Estimates, from a fitted model

For each compound: ML-estimated formation enthalpy [eV/atom]; ML-estimated average volume per atom [Å³ per atom]
Ac<sub>2</sub>Se<sub>3</sub> is -2.3 30.0
Y<sub>2.89</sub>Th<sub>0.11</sub>Fe<sub>5</sub>O<sub>12</sub> is -2.6 11.91
Zn<sub>11</sub>Th is -0.21 16.11
Cs2PuAgCl6 is -2.1 31.5
GaCdUScO<sub>7</sub> is -2.8 12.86
U<sub>0.1</sub>La<sub>0.9</sub>N<sub>0.94</sub> is -1.6 18.10
UCaO<sub>4</sub> [#88] is -3.4 13.25
U2SiLi4O10 is -3.0 11.85